formula, space group, case, functional, remark, result
ZnAl5, P-3m1, (01-11) surface, ML-r²SCAN, -, γ_surf 0.9 J/m2
Zn3B2P4, Pnnm, "Zn vacancy, in the growth that favours it most", ML-r2SCAN with HSE06 band edges, further charges may be stable, formation energy for EF in the middle of the band gap 0.7 eV
Te₁₄.₂Ta₁₁.₃Zr₄.₅Mg₂.₃O₆₇.₈ glass, -, -, ML-r2SCAN+rVV10, a learned potential made the glass, Young modulus 69 GPa
CdIn₂SnP₄, I4̄, -, ML-HSE06+D3, -, estimated band gap Eg 1.3 eV
Y₆In₃O (100), Cmc2₁, -, ML-r²SCAN, -, work function φ 3.1 eV
GeAsS glass (atomic ratio Ge:As:S = 41:9:50), -, -, ML-r²SCAN, a learned potential made the glass, static k value 14
amorphous Te56Hf30La14 oxide, -, -, ML-r2SCAN+rVV10, a learned potential made the glass, E_form -2.2 eV atom⁻¹
Co6O7(OH)5, P21/m, -, ML-HSE, -, formation energy -1.2 eV atom⁻¹
GaSi₂Sb, Cc, "Ga antisite on the Si site, defect formation energy minimized over growth conditions", ML-r2SCAN+rVV10 with HSE06 band edges, further charges may be stable, formation energy for EF in the middle of the band gap -0.1 eV
MgTiO₃, R3̄, O-site H, ML-HSE, further charges may be stable, trap level Et − Ev (+1/0) 4.1 eV
Ag₂PbAs₂O₇, P1̄, "neutral O vacancy, O-rich growth conditions", ML-HSE, -, defect formation energy 1.7 eV
CoSn-type PtTl (112̄1), -, -, ML-r2SCAN+rVV10, -, γ_surf 1.0 J/m2
Ni₂Ge/6H-SiC(0001) contact, -, -, ML-r²SCAN, -, energy per unit interface area 1.5 J/m2
BaYScTiO₆, P4/mmm, -, ML-r²SCAN, -, effective mass of a hole (m*h) 1.8 m₀
AlInAs₂(100) [zincblende (110)]/CaO(100) heterojunction, -, -, ML-r2SCAN+rVV10 with HSE06 band edges, -, valence band lineup (AlInAs₂ measured from CaO) 2.2 eV
P3121 BaZnO2(0001) on Fm-3m HfO2(110), -, -, ML-r2SCAN+rVV10 with HSE06 band edges, -, valence band lineup (BaZnO₂ measured from HfO₂) 0.1 eV
ZrTi₂AuO, P4/mmm, -, ML-r²SCAN, -, estimated band gap Eg 0.0 eV
Y2(SeO4)3, R-3c, "O migration by the vacancy mechanism, charge: -2, path: the easiest", ML-HSE06 on a learned potential's paths, -, migration barrier 0.7 eV
C₅H₁₁IN₂OS, P1̄, -, ML-r2SCAN+rVV10, -, average electron effective mass 5 m₀
Hg₄ZrSi₃O₁₂, I4mm, "V_Hg migration, ion charge: 2, path: the easiest", ML-HSE06 on a learned potential's paths, -, migration barrier 1.1 eV
Zr₄MnRuO, F4̄3m, -, ML-HSE, -, estimated band gap Eg 0.0 eV
amorphous Si50La32Al18 oxide, -, -, ML-r²SCAN, a learned potential made the glass, E_form -3.2 eV atom⁻¹
MgY₂S₄, Fd3̄m, temperature: 300, ML-r2SCAN+rVV10, -, "isotopically pure average lattice thermal conductivity at 300 K (r2SCAN, BTE) 9 W m⁻¹ K⁻¹"
LaMg₇Ni₅, Imm2, "single Ni ↔ Mg site swap, charge: 0", ML-r²SCAN, -, ΔE for site exchange of a nearby atom pair 0.8 eV